## B0.7Hf0.3O1.65/Si insulator-semiconductor interface
ML-r2SCAN with hybrid band edges results
remark: a learned potential made the glass; this method failed a lab check
conduction-band offset ΔEc (barrier for electrons): 2.40 eV

## Mg0.9Sc0.1O1.05/4H-SiC insulator-semiconductor interface
ML-r2SCAN with hybrid band edges results
remark: a learned potential made the glass; this method failed a lab check
conduction-band offset ΔEc (barrier for electrons): -0.09 eV

## amorphous Hf0.7Sc0.3O1.35P0.34 on InAs
ML-r2SCAN with hybrid band edges results
remark: a learned potential made the glass; this method failed a lab check
conduction-band offset ΔEc (barrier for electrons): 2.86 eV

## La0.7V0.3O1.8/Ge insulator-semiconductor interface
ML-r2SCAN with hybrid band edges results
remark: a learned potential made the glass; this method failed a lab check
conduction-band offset ΔEc (barrier for electrons): 2.29 eV

## GaO1.29N0.14/MoSe2 monolayer insulator-semiconductor interface
ML-r2SCAN with hybrid band edges results
remark: a learned potential made the glass; this method failed a lab check
conduction-band offset ΔEc (barrier for electrons): -0.29 eV

## BO1.29N0.14/MoS2 monolayer insulator-semiconductor interface
ML-r2SCAN with hybrid band edges results
remark: a learned potential made the glass; this method failed a lab check
conduction-band offset ΔEc (barrier for electrons): 3.47 eV

## Ta0.8Hf0.2O2.4/MoS2 monolayer insulator-semiconductor interface
ML-r2SCAN with hybrid band edges results
remark: a learned potential made the glass; this method failed a lab check
conduction-band offset ΔEc (barrier for electrons): 1.28 eV

## Tb0.6Zr0.4O1.7/GaN insulator-semiconductor interface
ML-r2SCAN with hybrid band edges results
remark: a learned potential made the glass; this method failed a lab check; 4f levels left out
conduction-band offset ΔEc (barrier for electrons): 1.48 eV

## amorphous Sn0.8Hf0.2O1.22N0.52 on GaN
ML-r2SCAN with hybrid band edges results
remark: a learned potential made the glass; this method failed a lab check
conduction-band offset ΔEc (barrier for electrons): -0.60 eV

## Zr0.6Sn0.4O2/Si insulator-semiconductor interface
ML-r2SCAN with hybrid band edges results
remark: a learned potential made the glass; this method failed a lab check
conduction-band offset ΔEc (barrier for electrons): 0.24 eV

## Ti0.6Si0.4O1.45N0.36/4H-SiC insulator-semiconductor interface
ML-r2SCAN with hybrid band edges results
remark: a learned potential made the glass; this method failed a lab check
conduction-band offset ΔEc (barrier for electrons): 0.09 eV

## Fe0.9Y0.1O1.5/GaN insulator-semiconductor interface
ML-r2SCAN with hybrid band edges results
remark: a learned potential made the glass; this method failed a lab check
conduction-band offset ΔEc (barrier for electrons): 0.95 eV

## Si0.7Sr0.3O1.7/WS2 monolayer insulator-semiconductor interface
ML-r2SCAN with hybrid band edges results
remark: a learned potential made the glass; this method failed a lab check
conduction-band offset ΔEc (barrier for electrons): 2.73 eV

## La0.9Ta0.1O1.6/4H-SiC insulator-semiconductor interface
ML-r2SCAN with hybrid band edges results
remark: a learned potential made the glass; this method failed a lab check
conduction-band offset ΔEc (barrier for electrons): 0.24 eV

## La0.6Si0.4O1.46N0.16/GaN insulator-semiconductor interface
ML-r2SCAN with hybrid band edges results
remark: a learned potential made the glass; this method failed a lab check
conduction-band offset ΔEc (barrier for electrons): 2.30 eV

## Al0.8Ba0.2O1.4/WSe2 monolayer insulator-semiconductor interface
ML-r2SCAN with hybrid band edges results
remark: a learned potential made the glass; this method failed a lab check
conduction-band offset ΔEc (barrier for electrons): 2.20 eV